Pt2B (Pnnm), B and Pt on each other's sites, charge: 0 / ML-DFT-r2SCAN / ΔE for site exchange of a nearby atom pair 4.84 eV
francium sodium cadmium fluoride (Fr2NaCdF6) (Fm-3m, #225), (110) surface / ML-r2SCAN+D4 / E_vac − E_F 6.55 eV
Sc-Sn compound Sc3Sn4 (Cmcm, #63), (001) surface / ML-DFT-PBEsol / surface energy per unit area 0.98 J m-2
C10H14MgP4O8 (P-1, #2) / ML-r2SCAN+rVV10 / average electron effective mass 5.1 m_0
junction between InGaP (In content 93.75%) and InGaP (In content 43.75%) (substrate: GaAs(110)) / ML-HSE06 with spin–orbit coupling (remark: this method failed a lab check) / CBM of In0.4375Ga0.5625P relative to In0.9375Ga0.0625P 0.30 eV
HfIr7 (Fm-3m) / ML-DFT-r2SCAN / shear modulus of elasticity 214 GPa
Y6BSe5 (C2/m) / ML-DFT-r2SCAN / plasma energy 3.80 eV
lutetium gallium oxide (LuGaO3) (P63cm, #185), (10-10) surface / ML-DFT-r2SCAN / IP 5.78 eV
amorphous 46.8In2O3-21.1Ga2O3-15.6La2O3-16.5GeO2 (mol%) / ML-r2SCAN+rVV10 (remark: a learned potential made the glass) / Young's modulus E 97 GPa
GaAl7Si16O40(O2)4 (P1) / ML-r2SCAN+rVV10 / hole effective mass 12.3 m_0
ScSiSe3 (R-3, #148), I-on-Se substitution (I_Se) / ML-DFT-HSE06 (remark: further charges may be stable) / E(+/0) - E_VBM 1.97 eV
Au2GaAl (P21/c), (211) surface / ML-DFT-r2SCAN / energy of adsorption of H2O (r²SCAN meta-GGA) -0.80 eV
AlICl6 (P21, #4), O-on-Cl substitution (O_Cl) / ML-r2SCAN+rVV10 with HSE06 band edges (remark: further charges may be stable) / E(0/-) - E_VBM 1.79 eV
AlAs/GaP0.875Sb0.125 on InP(001) / ML-HSE06 with spin–orbit coupling (remark: this method failed a lab check) / VBM of AlAs relative to GaP0.875Sb0.125 -0.55 eV
WFe8 (I4/mmm) / ML-DFT-r2SCAN / shear modulus of elasticity 79 GPa
Sr6CaHf(AlO3)6 (R-3, #148), Si-on-Al substitution (Si_Al), growth conditions giving the lowest defect formation energy / ML-r2SCAN with HSE06 band edges (remark: further charges may be stable) / formation energy (E_F = E_g/2) -1.06 eV
ordered K0.25Rb0.75SbF4 (C2/c, #15) / ML-DFT-r2SCAN / high-frequency relative permittivity 2.36
rhodium lanthanum oxide (Rh4La6O15) (R3, #146), Eu-on-La substitution (Eu_La) / ML-DFT-HSE06 (remark: further charges may be stable) / E(0/-) - E_VBM 1.81 eV
hexagonal HfB2(11-20) deposited on orthorhombic CaNb2O4(100), fit 2 / ML-r2SCAN+rVV10 (remark: this method failed a lab check) / work of separation W_sep 2.03 J m-2
Tm5Cu2Ge5Rh3 (R-3, #148) / ML-DFT-r2SCAN / E_form -0.89 eV atom⁻¹
rubidium platinum hydride (Rb2PtH6) (Fm-3m, #225) / ML-DFT-r2SCAN / average electron effective mass 0.75 m_0
La4Y2RhI11 (Pna21) / ML-r2SCAN+rVV10 / hole effective mass 3.6 m_0
orthorhombic Cu2ZnSiS4(010)/trigonal Ge2As2Te5(0001) junction / ML-r2SCAN+rVV10 with HSE06 band edges / VBM of Cu2ZnSiS4 relative to Ge2As2Te5 -0.96 eV
Co (Fm-3m), dilute Si solute / ML-DFT-r2SCAN / solution energy referenced to the solute's elemental chemical potential -1.11 eV
SnGe23O48 (Cmmm, #65) / ML-r2SCAN0 / estimated bandgap 5.25 eV
SrGe(PO4)2 (C2/m) / ML-DFT-HSE06 (remark: without LO-TO splitting) / highest Γ-point phonon frequency 1224 1/cm
amorphous Ge29S62Te9 / ML-r2SCAN+rVV10 (remark: a learned potential made the glass) / mass density ρ_m 2.96 g/cm3
LiB3P2C2S2O14 (P2, #3) / ML-r2SCAN+U (remark: without LO-TO splitting) / highest Γ-point phonon frequency 1658 1/cm
Ba-Ca-Pt compound Ba2Ca7Pt8 (I4/mmm, #139) / ML-DFT-r2SCAN / estimated bandgap 0.00 eV
TaN(110)/single-layer InSe contact / ML-r2SCAN+rVV10 with HSE06 band edges (remark: this method failed a lab check) / Φ_Bn 0.99 eV
TiSi2(111) (Fddd) on top of orthorhombic K2Se3(110) / ML-r2SCAN+rVV10 with HSE06 band edges (remark: this method failed a lab check) / Φ_Bn 0.76 eV
β-Al0.75Ga1.25O3/β-Al1.5In0.25Ga0.25O3 on β-Al0.5Ga1.5O3(010) / an ML model of a dielectric-dependent hybrid with spin–orbit coupling (remark: this method failed a lab check) / VBM of β-Al0.75Ga1.25O3 relative to β-Al1.5In0.25Ga0.25O3 0.21 eV